These notes report only estimates from a machine-learned model of what the named methods would give, not calculations or measurements. Some random noise has been added.

For Hf substituting for Ge directly beside the Y_Ge substitutional defect in germanium, the pair stabilization energy (energy saved by combining two neutral defects into a neutral complex) at the surrogate HSE06 level of theory is 2.6 eV.
Estimated dopant segregation energy (positive if the dopant prefers the semiconductor interior to every interface site) for the amorphous CaO/Si(001) interface with a single Ag interstitial (remark: an idealized interface; a learned potential made the glass) (surrogate r2SCAN): about -0.91 eV.
The binding energy (separated minus paired, all defects neutral) that surrogate HSE06 assigns to vanadium at an interstitial site and the Ni_i defect on neighbouring sites in BeO (P63mc) is 1.3 eV.
The surrogate r2SCAN+rVV10 value of the interfacial work of separation for the Nb(110)/Ta2C(01-11) (anti-CdI2 structure) junction incorporating 0.92 ML of C (remark: this method has passed no lab check, and failed one on pairs that react) is about 3.5 J/m².
